Estimates, from a fitted model

For each compound: ML-estimated highest phonon frequency [cm-1]; ML-estimated thermal conductivity [W/(m K)]
PrY3Ho3As3S18: 408 1.0
BAuN (P6mm, no. 183): 1612 15
CsSeCP: 1572 1.2
NiGd2S4: 368 1.5
LiSi2Ag: 489 16
CsPd2Br5: 258 0.8
BaReF9: 807 1.0
Y6Te2Se: 193 3.7